Neural-network predictions for possibly hypothetical materials (not first-principles results):

compound  space group  method  reflectance (λ = 450 nm) [%]
ordered Nb<sub>2</sub>In<sub>0.5</sub>Ga<sub>0.5</sub>Rh<sub>5</sub>  #55  ML-r2SCAN  61.5
GaCr<sub>3</sub>Zn<sub>2</sub>  #166  ML-r2SCAN  53.1
Ga<sub>12</sub>Nb<sub>3</sub>Mg<sub>8</sub>Nd  #139  ML-r2SCAN  58.0
LaInPd2Al  P4/nmm  ML-r2SCAN  43.0
Ni<sub>5</sub>B<sub>2</sub>Mo<sub>15</sub>S<sub>20</sub>  #225  ML-r2SCAN  43.7
Cu8Ni  I4/mmm  ML-r2SCAN  60.3
ordered LaMg<sub>2</sub>Al<sub>1.5</sub>Ga<sub>0.5</sub>  #12  ML-r2SCAN  59.4
AlPdN2  P63/mmc  ML-r2SCAN  31.8
Pt<sub>2</sub>Ir<sub>3</sub>La<sub>5</sub>Sr<sub>20</sub>  #87  ML-r2SCAN  45.2
SnAl<sub>3</sub>Ba<sub>2</sub>  #8  ML-r2SCAN  51.4
LaPd3As2  C2/m  ML-r2SCAN  42.4
ZnRh<sub>31</sub>  #28  ML-r2SCAN  76.9
NbTi3Co2  R-3  ML-r2SCAN  56.4
In<sub>3</sub>Al<sub>6</sub>Sr<sub>2</sub>  #189  ML-r2SCAN  67.3
Sr6In5Sn  Immm  ML-r2SCAN  57.4
Co<sub>2</sub>Cr<sub>4</sub>SiC<sub>2</sub>  #147  ML-r2SCAN  51.1
Pt<sub>5</sub>Ga<sub>5</sub>Sm<sub>2</sub>  #147  ML-r2SCAN  45.8
Bi<sub>3</sub>Te<sub>2</sub>Se  #164  ML-r2SCAN+rVV10  69.3
Mg<sub>3</sub>Ca  #194  ML-r2SCAN  75.8
GaBi<sub>2</sub>Au<sub>2</sub>  #166  ML-r2SCAN+rVV10  77.8
Zn<sub>9</sub>Au<sub>2</sub>Ba<sub>3</sub>  #71  ML-r2SCAN  54.9
TbRu2Ge2  I4/mmm  ML-r2SCAN  40.4
LaN2  I4/mmm  ML-r2SCAN  37.1
Ag<sub>4</sub>Pt<sub>2</sub>Ba  #139  ML-r2SCAN  45.0